ML-r2SCAN+rVV10 predicts that SrMg2I6 (P-31m, trigonal) has an effective mass of electrons of 0.57 m_e.
ML-r2SCAN+rVV10 predicts that SnIr2S5 (P2/m, monoclinic) has an effective mass of electrons of 0.90 m_e.
ML-r2SCAN+U predicts that SrCaYBiO6 (P-4n2, tetragonal) has an effective mass of electrons of 0.61 m_e.
ML-r2SCAN+rVV10 predicts that C12H32Au2Cl8N2O6 (P1, triclinic) has an effective mass of electrons of 3.2 m_e.
ML-r2SCAN+rVV10 gives Ra2AlCrTe5 (Cmc21, orthorhombic) an effective mass of electrons of 1.29 m_e.
ML-r2SCAN+rVV10 predicts that H28C21S3N17O2 (P-1, triclinic) has an effective mass of electrons of 11.7 m_e.
ML-r2SCAN+U+rVV10 predicts that MgNi3F8 (R-3m, rhombohedral) has an effective mass of electrons of 9.7 m_e.
ML-r2SCAN+rVV10 gives C12Li12FCuN4O4S4 (P-1, triclinic) an effective mass of electrons of 4.9 m_e.
ML-DFT (r2SCAN) gives AgHg(SO4)2 (C2/m, monoclinic) an effective mass of electrons of 4.3 m_e.
ML-r2SCAN+rVV10 predicts that MgV2Si21O48 (C2, monoclinic) has an effective mass of electrons of 42 m_e.
ML-r2SCAN+rVV10 gives RbSrAsO4 (P21/m, monoclinic) an effective mass of electrons of 0.49 m_e.
ML-r2SCAN+rVV10 predicts that NiGaCrO4 (Imma, orthorhombic) has an effective mass of electrons of 1.24 m_e.
ML-DFT (r2SCAN) gives Ac4PrAlN6 (I4, tetragonal) an effective mass of electrons of 0.48 m_e.
ML-DFT (r2SCAN) predicts that Ba3Mg2Cu2AsP3 (Immm, orthorhombic) has an effective mass of electrons of 0.51 m_e.
ML-DFT (r2SCAN) gives Na3GaGeO5 (Pna21) an effective mass of electrons of 0.42 m_e.
ML-DFT (r2SCAN) gives Ca6Al2InGa3O15 (C2/c) an effective mass of electrons of 0.43 m_e.
ML-r2SCAN+rVV10 gives C15H12BrClN2O3 (Cc, monoclinic) an effective mass of electrons of 8.3 m_e.
ML-DFT (r2SCAN) gives ScBe3MoN5 (Ibam, orthorhombic) an effective mass of electrons of 0.81 m_e.
ML-DFT (r2SCAN) gives Na2Fe2SSe2 (I4/mmm, tetragonal) an effective mass of electrons of 4.8 m_e.
ML-r2SCAN+rVV10 gives CaGeI4 (C2/m) an effective mass of electrons of 0.46 m_e.
ML-r2SCAN, without spin-orbit coupling, over all directions gives Be2B24C (C222, orthorhombic) an effective mass of electrons of 0.65 m_e.
ML-r2SCAN+U gives LaCo3O6 (C2/m, monoclinic) an effective mass of electrons of 2.06 m_e.
ML-r2SCAN+rVV10 predicts that NaAcSe2 (R-3m, rhombohedral) has an effective mass of electrons of 0.53 m_e.
ML-DFT (r2SCAN) gives Sc2W3O12 (Ia-3d, cubic) an effective mass of electrons of 1.75 m_e.
ML-r2SCAN+rVV10 gives Rb2NaAsCl6 (Fm-3m) an effective mass of electrons of 0.63 m_e.
ML-DFT (r2SCAN) predicts that MgZnS3 (P6322) has an effective mass of electrons of 0.54 m_e.
ML-r2SCAN+rVV10 gives CsLiLaCl5 (C2/c, monoclinic) an effective mass of electrons of 13.6 m_e.
ML-DFT (r2SCAN) predicts that Ca5Al2GeSb6 (P21, monoclinic) has an effective mass of electrons of 0.59 m_e.
ML-DFT (r2SCAN) predicts that Li2Al2Si3O10·2H2O (Fdd2) has an effective mass of electrons of 0.53 m_e.
ML-DFT (r2SCAN) gives AcFr(SeO4)2 (R-3, rhombohedral) an effective mass of electrons of 0.54 m_e.
ML-r2SCAN+rVV10 gives TiZn16Sn7Si8P32 (P-4, tetragonal) an effective mass of electrons of 0.89 m_e.
ML-r2SCAN+rVV10 predicts that C6H18ClAs3O7S (P31c, trigonal) has an effective mass of electrons of 1.84 m_e.